CoAlF6 [P-31c]; ML-r2SCAN+U; average sound velocity: 4.36 km s⁻¹
CaHg3Cd3O6(OH)Cl [#8]; ML-r2SCAN+rVV10 shifted to the HSE06 gap; reciprocal dispersive power: 13.4